A machine-learned model estimated all of the following values to approximate the stated functional; they are not calculations or measurements. Some random noise has been added.

For reference, the ML-estimated r2SCAN dopant segregation energy (best interface site relative to the semiconductor interior, negative if the interface is preferred) for a single Cu interstitial in the interfacial region of amorphous AlO1.29N0.14/Si(001) (remark: an idealized interface; a learned potential made the glass) is -0.54 eV.
The segregation energy (minimum dopant energy over interface sites minus its energy within the semiconductor) that ML-estimated r2SCAN assigns to the Cl_i defect at an interface site in the Sc/SiGe(110) stack (remark: an idealized interface) is -4.9 eV.
Our ML-estimated r2SCAN estimate of the segregation energy (minimum dopant energy over interface sites minus its energy within the semiconductor) for an extra N atom between lattice sites at the Pt2Ga3/Si(111) interface (remark: an idealized interface) is -1.43 eV.
The value we adopt for the ML-estimated r2SCAN segregation energy (negative when the best interface site is more stable than a site inside the semiconductor) of As occupying one Si site at the interface that Si(001) forms with MgIn (remark: an idealized interface) is -1.06 eV.
The entry for an interstitial Mn atom in the interfacial region of Mo/Si(110) (remark: an idealized interface) records the ML-estimated r2SCAN dopant segregation energy (best interface site relative to the semiconductor interior, negative if the interface is preferred) as about -2.5 eV.
Evaluating the bulk-to-interface transfer energy (dopant energy at the best interface site minus that in the semiconductor) for the Zr_i defect at the interface of ZrIr3 (relaxed from COD 1523584) on Si(111) (remark: an idealized interface) with ML-estimated r2SCAN gives -2.8 eV.
Using ML-estimated r2SCAN, we find that the best-site segregation energy (interface minus semiconductor interior) for an interface between Pt3In (relaxed from COD 9009698) and Si(001) containing interstitial Ru (remark: an idealized interface) is -1.8 eV.
What does ML-estimated r2SCAN give for the interfacial segregation energy (energy at the preferred interface site, taking the semiconductor interior as zero) of Na at an interstitial site located at the Si(001)/Gd (hcp) boundary (remark: an idealized interface)? -2.5 eV.
The value we adopt for the ML-estimated r2SCAN segregation energy (final minus initial energy as the dopant leaves the semiconductor interior for the best interface site) of B occupying one Si site at the SiGe(001) face beneath a layer of ScGe (CrB type) (remark: an idealized interface) is -0.83 eV.
Using ML-estimated r2SCAN, we find that the segregation energy (best interface site versus semiconductor bulk, negative values favour pile-up) for substitutional Se on the Ge site at the interface that Ge(111) forms with Sr (remark: an idealized interface) is -1.6 eV.
ML-estimated r2SCAN predicts the segregation energy per dopant atom for the Sc_i defect where V3Si (A15) meets Ge(001) (remark: an idealized interface) to be -2.44 eV.
